Ru vacancy hopping in face-centered cubic ruthenium (path: the easiest) was studied in ML-r²SCAN on a learned potential's paths, where its migration energy barrier equals 2.0 eV.
Within ML-DFT-r2SCAN, the (122) surface of Mo3V2TiB4 in Amm2 is found to have a surface energy σ of 3.4 J/m^2.
amorphous Al42Ta37Lu21 oxide was studied in ML-r²SCAN+rVV10 (remark: a learned potential made the glass), where its modulus of elasticity in tension equals 115 GPa.
Within ML-DFT-r2SCAN, a WRu gate on a-Al2O3 (remark: a learned potential made the glass) is found to have an unrelaxed work of separation of 2.0 J/m^2.